Surrogate-model predictions for known or invented materials (not first-principles results).

Crystal; Functional; Remark; Unrelaxed work of separation [J/m²]
a-ZrO2 with a RhRu metal gate, interfacial oxygen 7 nm⁻²; ML-DFT (r2SCAN); a learned potential made the glass; 2.01
a-Al2O3 with a crystalline Al3WN4 metal gate, interfacial oxygen 7 nm⁻²; ML-DFT (r2SCAN); a learned potential made the glass; 4.30
a-HfO2 with a crystalline W3TiN4 metal gate; ML-DFT (r2SCAN); a learned potential made the glass; 2.39
crystalline IrNb on amorphous HfSiO4 with 2 O/nm² between them; ML-DFT (r2SCAN); a learned potential made the glass; 2.51
crystalline PdNi on amorphous HfO2 with 4.5 O/nm² between them; ML-DFT (r2SCAN); a learned potential made the glass; 2.09
a-SiO2 with a CoAl metal gate; ML-DFT (r2SCAN); a learned potential made the glass; 0.74
a-ZrO2 with a crystalline HfW metal gate, interfacial oxygen 7 nm⁻²; ML-DFT (r2SCAN); a learned potential made the glass; 3.75
a-ZrO2 with an In3Pt metal gate, interfacial oxygen 7 nm⁻²; ML-DFT (r2SCAN); a learned potential made the glass; 2.93
crystalline Cd on amorphous Al2O3 with 4.5 O/nm² between them; ML-DFT (r2SCAN); a learned potential made the glass; 2.66
a-HfO2 with a PtPb metal gate; ML-DFT (r2SCAN); a learned potential made the glass; 0.28
a-SiO2 with an IrRe metal gate; ML-DFT (r2SCAN); a learned potential made the glass; 0.83
a-Al2O3 with a largely disordered AlRu metal gate; ML-DFT (r2SCAN); a learned potential made the glass; 2.42